Rough figures, taken from calculations and perturbed at random

silicon, substitutional Ga on the Si site adjacent to interstitial Mn / approximate HSE06 / binding energy (positive if they attract) (between neutral defects): 1.33 eV
monoclinic HfO2, Sc on Hf's site next to Si on Hf's site / approximate HSE06 (remark: the host may rearrange around Sc_Hf(+1)) / binding energy (positive if they attract) (Fermi level at the host's own trapped hole's level): 0.52 eV
2H-MoS2, N substituting for S and Ta at a site normally held by Mo on neighbouring sites / approximate HSE06 / binding energy (attraction positive) for N_S(-1) + Ta_Mo(-1) → N_S–Ta_Mo(-2): -0.8 eV
ZrSiO4 (I41/amd), La-on-Zr substitution and the O monovacancy on neighbouring sites / approximate HSE06 / charge-neutral pair binding energy: 3.55 eV
GaP, Y_Ga-V_Ga pair in charge state -3, zinc-blende / approximate r2SCAN / migration energy (in all three dimensions): 2.91 eV
corundum (Al2O3), complex of Ca occupying one Al site and Si occupying one Al site at nearest-neighbour separation / approximate HSE06 (remark: some electrons of Ca_Al–Si_Al(-4) may be the host's own; the host may rearrange around Ca_Al–Si_Al(-4); some electrons of Si_Al(-3) may be the host's own) / reaction energy gain for Ca_Al(-1) + Si_Al(-3) → Ca_Al–Si_Al(-4): -0.35 eV
4H-SiC, P in place of one Si atom next to an extra, interstitial H atom / approximate HSE06 / binding energy evaluated at the conduction band's bottom: 0.35 eV
rutile GeO2, vacant oxygen site beside an oxygen vacancy / approximate HSE06 / complex binding energy for total charge +2: 1.74 eV
wurtzite AlN (P63mc), Be-on-Al substitution adjacent to substitutional Ge on the Al site / approximate HSE06 / binding energy (positive if they attract) (Be_Al(-1) + Ge_Al(-1) → Be_Al–Ge_Al(-2)): -0.06 eV
diamond-cubic Ge, complex of a germanium vacancy and the germanium vacancy / approximate HSE06 / energy gain upon v_Ge(-2) + v_Ge(-2) → v_Ge–v_Ge(-4): 1.34 eV
zinc-blende GaAs (F-43m), complex of Mg in place of one Ga atom and a missing As atom / approximate HSE06 (remark: v_As can rearrange into a lower defect) / energy gain upon Mg_Ga(-1) + v_As(+1) → Mg_Ga–v_As(0): 0.58 eV
zinc-blende InP, Sn-on-In substitution immediately neighbouring a vacancy on the In sublattice / approximate HSE06 (remark: Sn_In–v_In can rearrange into a lower defect) / location of ε(-1/-2) above the valence band edge: 0.53 eV
monoclinic ZrO2 (P21/c), O at an interstitial site next to one Ti atom in place of a host Zr atom / approximate HSE06 (remark: the host may rearrange around Ti_Zr–O_i(-3)) / binding energy for Ti_Zr(-1) + O_i(-2) → Ti_Zr–O_i(-3): 0.25 eV
hexagonal La2O3, N_O-Si_La complex / approximate HSE06 (remark: the host may rearrange around N_O(+2)) / binding energy (attraction positive) for N_O(+2) + Si_La(+1) → N_O–Si_La(+3): 0.35 eV
bixbyite Y2O3, F in place of one O atom next to a vacancy on the O site / approximate HSE06 (remark: F_O–v_O(-1) has rearranged away from the named sites) / ε(0/-1) above the valence band maximum: 5.17 eV
BN (F-43m), P_N bound to a nearest-neighbour N vacancy [+1], zinc-blende / approximate r2SCAN / long-range migration barrier (in all three dimensions): 7.53 eV
Hf0.5Zr0.5O2 in hafnia's polar orthorhombic form, with Hf and Zr in alternate (001) planes, nearest-neighbor pair of a H_i interstitial and a vacancy on the hafnium site / approximate HSE06 (remark: the host may rearrange around v_Hf–H_i(0)) / thermodynamic charge transition level (0/-1) from the valence band: 1.39 eV
TiSi2 (Fddd), vacancy-mediated Mn diffusion, C54, on Ti's site, paired with a vacancy of Ti / approximate r2SCAN / migration barrier (along [0 1 1]): 4.21 eV
InGaAs2 (P-4m2), +1 state of the interstitial Cl atom, ordered zinc-blende / approximate HSE06 / migration barrier (within the (0 0 1) plane): 1.29 eV
quartz (SiO2) (P3221), Zr_Si substitutional defect paired with an extra O atom between lattice sites at nearest-neighbour distance / approximate HSE06 / energy lowering upon pairing, Zr_Si(0) + O_i(-1) → Zr_Si–O_i(-1): 1.01 eV
LaAlO3 (R-3c), migration of interstitial cobalt, rhombohedral, charge +1 / approximate r2SCAN (remark: At the highest saddle the closed shell isn't the lowest electronic state; If the spin changes on the way, to 2 unpaired electrons, the barrier in r2SCAN could be as low as 1.99 eV; If the spin changes on the way, to 2 unpaired electrons, the barrier in HSE06 could be as low as 1.74 eV) / diffusion barrier (along [1 2 -1]): 3.16 eV
beta-Ga2O3 (C2/m), Be on Ga's site next to Ti on Ga's site / approximate HSE06 / transition level above valence band (+1/0): 0.76 eV
SnO (P4/nmm), indium migration by the interstitial mechanism, tetragonal, charge +1 / approximate r2SCAN / energy barrier for diffusion (excluding formation) (within the (0 0 1) plane): 0.4 eV
hafnon, HfSiO4, mobile interstitial B in the +3 charge state / approximate r2SCAN / migration barrier (along [0 0 1]): 0.54 eV